# Estimates from a network trained on simulations for materials that may not exist (not first-principles results)

When Hf2GeO6 in Pbcn is calculated with ML-r2SCAN, quasi-harmonic to first order, the r2SCAN-calculated average linear thermal expansivity at T = 300 K is 5.2 ppm/°C.
When MgZr5FeSb4 in P4/nmm is calculated with ML-r2SCAN, quasi-harmonic to first order, the r2SCAN-calculated average linear thermal expansivity at T = 300 K is 10.5 ppm/°C.
We ran ML-r2SCAN+rVV10 on Sr3Mg2P4 in C2/m and found that its average linear thermal expansion coefficient at 300 K is 12.9 ppm/°C.
We ran ML-r²SCAN on Be3Ga2Se2 in R-3m and found that its average linear thermal expansion coefficient at 300 K is 16.5 ppm/°C.
When HfScTi5N6 in R-3m is calculated with ML-r²SCAN, the average linear thermal expansion coefficient at 300 K is 7.1 ppm/°C.
When CuBeO2 in I-42d is calculated with ML-r2SCAN, quasi-harmonic to first order, the r2SCAN-calculated average linear thermal expansivity at T = 300 K is 6.0 ppm/°C.
We ran ML-r²SCAN on CaAg2Zn in Cmcm and found that its average linear thermal expansion coefficient at 300 K is 20.6 ppm/°C.
We ran ML-r2SCAN, quasi-harmonic to first order on KAuTe in Pmma and found that its r2SCAN-calculated average linear thermal expansivity at T = 300 K is 25.8 ppm/°C.
When ZnAlAsS in R3m is calculated with ML-r2SCAN, quasi-harmonic to first order, the r2SCAN-calculated average linear thermal expansivity at T = 300 K is 6.6 ppm/°C.
When NP4 in P4/mmm is calculated with ML-r²SCAN, the average linear thermal expansion coefficient at 300 K is 10.8 ppm/°C.
When Sc2ZrIn3 in Immm is calculated with ML-r2SCAN, quasi-harmonic to first order, the r2SCAN-calculated average linear thermal expansivity at T = 300 K is 11.8 ppm/°C.
We ran ML-r²SCAN on titanium monocarbide in Fm-3m and found that its average linear thermal expansion coefficient at 300 K is 6.0 ppm/°C.
We ran ML-r2SCAN, quasi-harmonic to first order on CaMo2Ge2C in P4/mmm and found that its r2SCAN-calculated average linear thermal expansivity at T = 300 K is 9.0 ppm/°C.
When Ti8CoN7 in Fm-3m is calculated with ML-r²SCAN, the average linear thermal expansion coefficient at 300 K is 7.1 ppm/°C.
We ran ML-r2SCAN, quasi-harmonic to first order on TiIrSbS6 in P42nm and found that its r2SCAN-calculated average linear thermal expansivity at T = 300 K is 8.0 ppm/°C.
When Sc6Mg5Ge in Cmcm is calculated with ML-r²SCAN, the average linear thermal expansion coefficient at 300 K is 13.9 ppm/°C.